Estimated by a model fitted to DFT

According to ML-estimated r²SCAN+rVV10, R3c BiAlO3(11-20) on Ama2 Sr2SnS4(100) has a work per unit area to separate the interface into two free surfaces of 0.8 J/m^2.
According to ML-estimated r²SCAN+rVV10, cubic ScS(100)/cubic HfMo2(110) has a work per unit area to separate the interface into two free surfaces of 2.3 J/m^2.
At the ML-estimated r²SCAN+rVV10 level, Pmn21 AgCu2PS4(010) on Pmn21 Cu2MgSiS4(010) shows a work per unit area to separate the interface into two free surfaces of 0.8 J/m^2.
At the ML-estimated r²SCAN+rVV10 level, tetragonal Ti2N(210)/tetragonal TiSb2(112) shows a work per unit area to separate the interface into two free surfaces of 2.9 J/m^2.
At the ML-estimated r²SCAN+rVV10 level, cubic ThP(100)/cubic ErMg(100) shows a work per unit area to separate the interface into two free surfaces of 1.9 J/m^2.
At the ML-estimated r²SCAN+rVV10 level, F-43m AlAs(110) on Pn-3m SiC2N4(100) shows a work per unit area to separate the interface into two free surfaces of 0.8 J/m^2.
At the ML-estimated r²SCAN+rVV10 level, cubic Co(100)/W(110) [Im-3m] shows a work per unit area to separate the interface into two free surfaces of 5.1 J/m^2.
According to ML-estimated r²SCAN+rVV10, Pm-3m LaMg(100) on Im-3m Nb(100) has a work per unit area to separate the interface into two free surfaces of 2.3 J/m^2.
According to ML-estimated r²SCAN+rVV10, the Zn(0001)–OsB2(110) interface (remark: this method has passed no lab check, and failed one on pairs that react) has a reversible work per unit area to separate the interface into two free surfaces of 2 J/m^2.
According to ML-estimated r²SCAN+rVV10, hexagonal YCo5(10-10)/cubic LaZn(100) has a work per unit area to separate the interface into two free surfaces of 3.6 J/m^2.
According to ML-estimated r²SCAN+rVV10, cubic ZrRu(100)/cubic CdS(110) (remark: this method failed a lab check: work of separation) has a work per unit area to separate the interface into two free surfaces of 2.5 J/m^2.
At the ML-estimated r²SCAN+rVV10 level, orthorhombic AuSn4(001)/hexagonal Ti(0001) shows a work per unit area to separate the interface into two free surfaces of 3 J/m^2.
At the ML-estimated r²SCAN+rVV10 level, I4/mcm V5Si3(100) on Fm-3m CaSe(100) (remark: this method failed a lab check: work of separation) shows a work per unit area to separate the interface into two free surfaces of 1.4 J/m^2.
According to ML-estimated r²SCAN+rVV10, tetragonal Gd2BiO2(101)/orthorhombic Pd3S(001) has a work per unit area to separate the interface into two free surfaces of 1.9 J/m^2.
According to ML-estimated r²SCAN+rVV10, hexagonal Zr5Al3C(10-11)/hexagonal CuS(0001) has a work per unit area to separate the interface into two free surfaces of 3.1 J/m^2.
According to ML-estimated r²SCAN+rVV10, the Y(0001)–MgO(110) interface (remark: this method failed a lab check: a work of adhesion's change between two substrates) has a reversible work per unit area to separate the interface into two free surfaces of 2.3 J/m^2.